AgH3C5O3S (P-1) by ML-DFT-HSE06 → electronic permittivity 3.17
OsPTe (P2_1/c, No. 14) by ML-r2SCAN and r2SCAN+rVV10 → electronic permittivity 16.9